Approximate values: calculated results with some random noise added.

Going by approximate HSE06, the association energy for neutral defects (positive = bound) for a Ta dopant on a Sn site paired with a H interstitial defect (Ta_Sn–H_i) in tetragonal rutile stannic oxide should be about -0.60 eV.
If approximate r²SCAN+rVV10 with HSE06 band edges is used for Pm-3m PbTiO3(100) on R-3m SmSI(0001) (remark: 4f levels left out), the resulting hole barrier from PbTiO3 into SmSI is 0.87 eV.
With the approximate r²SCAN+rVV10 with HSE06 band edges functional, the hole barrier from SiH into GaS for the 2D heterostructure GaS/SiH (remark: this method failed a lab check: barrier for holes) works out to about 1.56 eV.
The approximate r²SCAN result for the interfacial segregation energy (Ge bulk reference) of interstitial Cu at the Ge/Si(110) interface (0.8×10¹⁴/cm²) (remark: another sort of site lies lower) is about -0.39 eV.
For manganese substituted for aluminum or gallium at the interface between AlAs and the GaAs(001) substrate (1.56×10¹⁴/cm²), the approximate r²SCAN impurity transfer energy from bulk GaAs to bulk AlAs is about 0.1 eV.
Next is F on O's site next to N on O's site in InGaZnO4 (P2/m, an ordered alloy) (remark: F_O–N_O(+4) may not be converged; the host may rearrange around N_O(+3); N_O(+3) may not be converged), where approximate PBE0 puts the association energy for F_O[+1] + N_O[+3] ⇌ (F_O-N_O)[+4] (positive = bound) at about -1.7 eV.
Note on PbBi2Te4 on SnS2 (remark: this method failed a lab check: barrier for holes): hole barrier from SnS2 into PbBi2Te4 with approximate r²SCAN+rVV10 with HSE06 band edges is -1.60 eV.
If you need the electron barrier from GaGeTe into In2Se3-tet for the 2D heterostructure In2Se3-tet/GaGeTe, approximate r²SCAN+rVV10 with HSE06 band edges gives -0.10 eV.
Here the (+1/0) CTL above the VBM for interstitial H in rutile TiO2 (P42/mnm) (remark: sensitive to the host's soft mode) is given by approximate HSE06 as 3.05 eV.
The approximate r²SCAN GB segregation free energy for the K impurity in Co at T = 400 K is about -2.60 eV.
Note that the approximate r²SCAN+rVV10 with HSE06 band edges electron Schottky barrier for orthorhombic OsAs2(010) contacted by C49 ZrSi2(010) (remark: this method failed a lab check: a barrier's change between two metals on one substrate) is about 0.1 eV.
For a system consisting of tin incorporated on aluminum, gallium or indium sites at the interface between In0.5Al0.5P and the In0.5Ga0.5P(001) substrate (1.55×10¹⁴/cm²), the approximate HSE06 impurity transfer energy from bulk In0.5Ga0.5P to bulk In0.5Al0.5P is 0.20 eV.
For the (+2/0) CTL above the VBM for O on As's site next to Te on As's site in zinc-blende AlAs (F-43m) (remark: the host may rearrange around O_As–Te_As(0)), the approximate HSE06 value is about 0.70 eV.
When Al on Ga's site next to Ca on Ga's site in β-Ga2O3 (C2/m) is treated with approximate HSE06, the association energy for neutral defects (positive = bound) is about 0.42 eV.
For a B3 AlSb(110)/monoclinic Bi2In4S9(001) heterostructure, the hole barrier from AlSb into Bi2In4S9 at the approximate r²SCAN+rVV10 with HSE06 band edges level of theory is 1.4 eV.
Question: For the KCl(001)/Ti(0001) interface (remark: this method failed a lab check: a work of adhesion's change between two substrates), what is the W_sep in approximate r²SCAN+rVV10? Answer: about 0.76 J m-2.
If approximate HSE06 is used for an Al dopant on a Ga site paired with a P dopant on a N site (Al_Ga–P_N) in gallium(III) nitride, the resulting association energy for neutral defects (positive = bound) is -0.67 eV.
Going by approximate r²SCAN, the metastable (−2/−3) CTL above the VBM for a Zr vacancy (V_Zr) in HZO (Pc, monoclinic, ordered alloy structure) (remark: v_Zr can rearrange into a lower defect) should be 1.61 eV.
